A fitted model's guesses for known or invented materials (not calculations)

| formula | symmetry | system | theory | remark | result |
|---|---|---|---|---|---|
| copper indium sulfide (101) (I4̄2d) deposited on germanium (110) (Fd3̄m) | - | - | ML-r²SCAN+rVV10 with HSE06 band edges | - | valence offset (film less substrate) -0.91 eV |
| Ba0.5Pb0.5Hf0.75Ge0.25O3/NaSbO3 on KTa0.75Nb0.25O3(001) | - | - | an ML model of a dielectric-dependent hybrid with spin–orbit coupling | this method failed a lab check | electron barrier from the first layer into the second -2.47 eV |
| interface of Ga₀.₁₈₇₅In₀.₈₁₂₅As with AlSb₀.₉₃₇₅As₀.₀₆₂₅ grown on InP(001) | - | - | ML-HSE06 with spin–orbit coupling | this method failed a lab check | electron barrier from the first layer into the second 1.01 eV |
| Be2SnSiP4 | Immm | Sm on Sn's site | ML-r²SCAN with HSE06 band edges | further charges may be stable; 4f levels left out | transition level above valence band (0/-1) 0.09 eV |
| ScBO3 | R-3c | N on O's site | ML-DFT-HSE06 | further charges may be stable | transition level above valence band (0/-1) 2.86 eV |
| a-Ge₂Ta₂O₉ on top of gallium nitride | - | - | ML-r²SCAN with hybrid band edges | a learned potential made the glass; this method failed a lab check | electron barrier 1.50 eV |
| rhombohedral Al₁₂Ge | #148 | - | ML-DFT-r2SCAN | - | shear modulus 28.3 GPa |
| B₀.₃₆C₀.₅₆H₀.₀₈ glass (mass density 2.653 g cm⁻³) | - | - | ML-r²SCAN+rVV10 | a learned potential made the glass | Young's modulus 412 GPa |
| tetragonal MnPd | #123 | Mn interstitial migration, path: the easiest | ML-r²SCAN on a learned potential's paths | - | migration barrier 0.77 eV |
| In0.0625Al0.9375As0.25Sb0.75/AlP0.625Sb0.375 on InAs(001) | - | - | ML-HSE06 with spin–orbit coupling | this method failed a lab check | hole barrier from the first layer into the second 0.09 eV |
| hexagonal CuN₂V₃ | #187 | - | ML-DFT-HSE06 | - | estimated band gap 0.00 eV |
| magnesium fluoride (110) (P4₂/mnm) deposited on sodium yttrium sulfide (0001) (R3̄m) | - | - | ML-r²SCAN+rVV10 with HSE06 band edges | - | valence offset (film less substrate) -6.64 eV |